Neural-network predictions (not first-principles results)

ML-r2SCAN gives tetragonal Hf2SnSi2 (I422) a bulk modulus of 124 GPa. ML-r2SCAN predicts that trigonal Al5C2N5 (P3m1) has a bulk modulus of 201 GPa. ML-r2SCAN+rVV10 gives amorphous Hf59B41 oxide (remark: a learned potential made the glass) a Young's modulus of 112 GPa. ML-r2SCAN+rVV10 gives melt-quenched amorphous Al0.66Te0.34Ox (remark: a learned potential made the glass) a formation energy of -2.40 eV/atom. ML-HSE06 with spin-orbit coupling where it matters, averaged at 300 K, over all directions predicts that orthorhombic ordered Cd0.5Mg0.5S (Pna21) (carriers: holes) has a mean hole mass in HSE06 of 1.61 mₑ. ML-r2SCAN predicts that CaHf5N6 (C2/m) has a shear modulus of 178 GPa. ML-r2SCAN+rVV10 predicts that melt-quenched amorphous S0.57Te0.4Ag0.03 (remark: a learned potential made the glass) has a Young's modulus of 16.7 GPa. ML-r2SCAN gives NdSbSiO6 (P312) a bulk modulus of 174 GPa. ML-r2SCAN predicts that tetragonal Li2PbGeS4 (I-42m) has an electronic permittivity of 6.68. ML-r2SCAN predicts that tetragonal MnAl6Sb (P4/mmm) has a shear modulus of 38.9 GPa. ML-r2SCAN+rVV10 gives tetragonal BiOCl(001) on an orthorhombic FeAl6(001) substrate (remark: this method failed a lab check) a work of separation of 0.42 J/m². ML-r2SCAN+U gives Mn3NiF7 (Cm) (remark: without LO-TO splitting) a highest zone-center phonon of 475 cm-1. ML-r2SCAN gives ZrAgNi (Imma) a plasma frequency of 3.77 eV. ML-HSE06 gives monoclinic K5PuO6 (C2/m) an estimated band gap of 3.53 eV. ML-r2SCAN+rVV10 predicts that orthorhombic Nb2B3(010) on a cubic Cs2PbCl6(111) substrate (remark: this method failed a lab check) has a work of separation of 2.64 J/m². ML-r2SCAN+rVV10 gives BaCu4S3 (R3) (temperature: 300) a mean lattice thermal conductivity with one isotope of each element at 300 K by the Boltzmann equation in r2SCAN of 0.90 W/(m K).